Estimates, from a fitted model

Columns: ML-estimated elastic stiffness c_44 [GPa]; ML-estimated Young's modulus [GPa]
Ta$_{0.6}$Zr$_{0.4}$: 26.1, 82
GaAu$_{0.9}$Si$_{0.1}$: 32.5, 77
Fe$_{2.925}$Ca$_{0.0648}$Sr$_{0.0162}$Mg$_{0.069}$Al$_{1.9}$Si$_3$O$_{12}$: 93, 235
Cr$_3$Si$_{0.01}$P$_{0.99}$: 101, 243
Rh$_2$Te$_{0.3}$S$_{2.7}$: 65, 152
Ta$_{0.0784}$Ti$_{0.0016}$Al$_{0.88}$B$_{3.04}$: 103, 321
Fe$_{2.14}$Ni$_{1.86}$: 114, 187
AlCeCo: 34.3, 90